These calculated values have been blurred a little, so none is exact

| Compound | System | Theory | Remark | Result |
|---|---|---|---|---|
| β-Ga2O3 | complex of Fe at a Ga site and S replacing an O atom | approximate HSE06 | Fe_Ga–S_O(+6) may not be converged; the host may rearrange around Fe_Ga–S_O(+6); S_O(+4) may not be converged; the host may rearrange around S_O(+4) | energy gain upon Fe_Ga(+1) + S_O(+4) + h⁺ → Fe_Ga–S_O(+6) 0.36 eV |
| Hf0.5Zr0.5O2 in hafnia's polar orthorhombic form, with Hf and Zr in alternate (001) planes | Ta on the Hf sublattice as a nearest neighbour of La occupying one Zr site | approximate HSE06 | - | binding energy of the -1 complex -0.09 eV |
| SiGe, ordered as zinc blende (the real alloy is random) | Sn substituting for Ge and one P atom in place of a host Si atom on neighbouring sites | approximate HSE06 | P_Si–Sn_Ge(+1) can rearrange into a lower defect; P_Si(+1) can rearrange into a lower defect; Sn_Ge(0) can rearrange into a lower defect | binding energy (positive if they attract) (P_Si(+1) + Sn_Ge(0) → P_Si–Sn_Ge(+1)) -0.02 eV |
| wurtzite GaN | boron atom occupying a gallium site next to a Ga_i interstitial | approximate HSE06 | B_Ga–Ga_i(+3) has rearranged away from the named sites | charge-conserving binding energy for B_Ga(0) + Ga_i(+3) → B_Ga–Ga_i(+3) 3.33 eV |